| Formula | Symmetry | Functional | Static relative permittivity |
|---|---|---|---|
| monoclinic La4TmLuO9 | Cc | ML-DFT-r2SCAN | 20 |
| tetragonal Ca4MgF10 | I4/m | ML-DFT-r2SCAN | 8 |
| BeO | P42/mnm | ML-DFT-r2SCAN | 6.5 |
| monoclinic Ca2HfMoO6 | P21/c | ML-DFT-r2SCAN | 25 |
| orthorhombic SrLa2O4 | Pnma | ML-DFT-r2SCAN | 30 |
| In6Ga9Ag5Te10P10 | Pmn21 | ML-r2SCAN and r2SCAN+rVV10 | 14 |
| monoclinic Rb21Pr2Cu2I7O40 | C2/m | ML-DFT-r2SCAN | 10 |
| Be2GeON2 | P21 | ML-DFT-r2SCAN | 9 |
| orthorhombic Mg2GeO4 | Fddd | ML-DFT-r2SCAN | 9 |
| trigonal Mg3HgS4 | P-3m1 | ML-r2SCAN+U+rVV10 and HSE06 | 12 |
| rhombohedral NaCrO2 | R-3m | ML-r2SCAN+U and HSE06 | 9 |
| FeRe4O4·2H2O | R-3 | ML-r2SCAN+U+rVV10 and HSE06 | 11 |
| cubic FrH | Fm-3m | ML-r2SCAN and r2SCAN+rVV10 | 10 |
| monoclinic TbGa3(BO3)4 | P21 | ML-r2SCAN+U and HSE06 | 11 |
| C19H16FeOS | P1 | ML-r2SCAN and r2SCAN+rVV10 | 3.9 |
| monoclinic K2AlP2S7 | C2/m | ML-r2SCAN and r2SCAN+rVV10 | 7 |
| tetragonal Li3AlAs2 | P42nm | ML-DFT-r2SCAN | 14 |
| triclinic Na2Bi2Te5P2S5 | P-1 | ML-r2SCAN+U and HSE06 | 23 |
| orthorhombic K2Zn2Ge4S11 | I212121 | ML-r2SCANh | 9 |
| Dy3SbSe6 | P21/m | ML-r2SCAN and r2SCAN+rVV10 | 29 |
| KAgNb4P2Se20 | P1 | ML-HSEsol | 10 |
| rhombohedral Mg4Re3Te10Os | R-3 | ML-r2SCAN and r2SCAN+rVV10 | 17 |
| Lu2NiO5 | P21/c | ML-r2SCAN+U and HSE06 | 16 |
| C12H7Cl4NO2S | P-1 | ML-DFT-r2SCAN | 4.0 |
| triclinic MnAlNbO5 | P-1 | ML-r2SCAN+U and HSE06 | 23 |
| Cd2Ga2S5 | C2 | ML-HSEsol | 8 |
| tetragonal SrMnBiF | P4/nmm | ML-r2SCAN and HSE06 | 15 |
| orthorhombic Cu2BaO3 | Pmmn | ML-r2SCAN+U and HSE06 | 12 |
| tetragonal Ba6AlGaO10 | I4/m | ML-r2SCAN and HSE06 | 22 |
| monoclinic V2FeO6 | C2/c | ML-r2SCAN+U, with HSE06's ε∞ | 10 |
| triclinic Hg4B4H4SeS3 | P1 | ML-DFT-r2SCAN | 12 |
| monoclinic Mg3SrO4 | Cm | ML-DFT-r2SCAN | 8 |